Estimated by a model fitted to DFT

a film of PtCoO2(0001) on ScB12(110) was studied in surrogate r²SCAN+rVV10, where its work of separation equals 5.52 J/m².
a film of Ag(110) on Ta2Si(211) was studied in surrogate r²SCAN+rVV10, where its work of separation equals 2.59 J/m².
a film of PdCoO2(01-12) on ZnGeAs2(101) was studied in surrogate r²SCAN+rVV10 (remark: this method failed a lab check: work of separation), where its work of separation equals 0.79 J/m².
Within surrogate r²SCAN+rVV10, Fd-3m LaRh2(110) on R-3c Ga2O3(01-12) (remark: this method failed a lab check: work of separation) is found to have a work of separation of 2.37 J/m².
Within surrogate r²SCAN+rVV10, a film of CaMg2Bi2(10-11) on Ca2Si(100) is found to have a work of separation of 0.94 J/m².
a film of hexagonal NbN(10-12) on RhTe(10-10) was studied in surrogate r²SCAN+rVV10, where its work of separation equals 3.1 J/m².
Within surrogate r²SCAN+rVV10, C2/m TaSb2(001) on P-4m2 InGaSb2(100) [zincblende (110)] (remark: this method failed a lab check: work of separation) is found to have a work of separation of 1.5 J/m².
a film of Ni3C(10-14) on YNiBi(110) was studied in surrogate r²SCAN+rVV10 (remark: this method failed a lab check: work of separation), where its work of separation equals 2.93 J/m².